Machine-learning estimates for materials that may not exist

When Au2 Ca1 Cl12 (No. 5) is calculated with ML-r²SCAN+rVV10 shifted to the HSE06 gap, the photon energy at which the direct absorption coefficient reaches 1 μm⁻¹ is 2.84 eV.

When Ca1 Cl6 I7 Na11 (No. 2) is calculated with ML-r²SCAN+rVV10 shifted to the HSE06 gap, the photon energy at which the direct absorption coefficient reaches 1 μm⁻¹ is 5.15 eV.

We ran ML-r²SCAN+U shifted to the HSE06 gap on Bi1 Cr2 Gd1 O8 (No. 44) and found that its photon energy at which the direct absorption coefficient reaches 1 μm⁻¹ is 1.80 eV.

When B2 H24 O6 Si24 (No. 2) is calculated with ML-r²SCAN+rVV10 shifted to the HSE06 gap, the photon energy at which the direct absorption coefficient reaches 1 μm⁻¹ is 2.56 eV.

When Cs3 H1 Te2 (No. 14) is calculated with ML-r²SCAN+rVV10 shifted to the HSE06 gap, the photon energy at which the direct absorption coefficient reaches 1 μm⁻¹ is 2.91 eV.

When Ga1 O10 Zn5 (No. 12) is calculated with ML-r²SCAN+U shifted to the HSE06 gap, the photon energy at which the direct absorption coefficient reaches 1 μm⁻¹ is 2.60 eV.

We ran ML-r²SCAN+rVV10 shifted to the HSE06 gap on C12H14N8S2 (No. 15) and found that its photon energy at which the direct absorption coefficient reaches 1 μm⁻¹ is 4.52 eV.

We ran ML-r²SCAN+rVV10 shifted to the HSE06 gap on Au1 H1 Rb1 (No. 65) and found that its photon energy at which the direct absorption coefficient reaches 1 μm⁻¹ is 1.86 eV.

When Mo1 Re1 Se4 (No. 160) is calculated with ML-r²SCAN+rVV10 shifted to the HSE06 gap, the photon energy at which the direct absorption coefficient reaches 1 μm⁻¹ is 1.63 eV.

When Cu1 O3 Y1 (No. 14) is calculated with ML-r²SCAN shifted to the HSE06 gap, the photon energy at which the direct absorption coefficient reaches 1 μm⁻¹ is 2.47 eV.

We ran ML-r²SCAN shifted to the HSE06 gap on SiVIr2Sn2 (Pm) and found that its photon energy at which the direct absorption coefficient reaches 1 μm⁻¹ is 1.21 eV.

When Bi5 Cu1 Te8 (No. 216) is calculated with ML-r²SCAN shifted to the HSE06 gap with spin–orbit coupling, the photon energy at which the direct absorption coefficient reaches 1 μm⁻¹ is 0.69 eV.

When Ca2 F2 Mn2 O1 Se2 (No. 139) is calculated with ML-r²SCAN shifted to the HSE06 gap, the photon energy at which the direct absorption coefficient reaches 1 μm⁻¹ is 3.53 eV.

We ran ML-r²SCAN+U+rVV10 shifted to the HSE06 gap on Rb2Mn3In2WCl14 (P2) and found that its photon energy at which the direct absorption coefficient reaches 1 μm⁻¹ is 3.13 eV.

When Np2 Pb1 Rb2 Se6 (No. 12) is calculated with ML-r²SCAN+rVV10 shifted to the HSE06 gap, the photon energy at which the direct absorption coefficient reaches 1 μm⁻¹ is 1.97 eV.

When Br8 O1 Ta2 (No. 71) is calculated with ML-r²SCAN+rVV10 shifted to the HSE06 gap, the photon energy at which the direct absorption coefficient reaches 1 μm⁻¹ is 2.86 eV.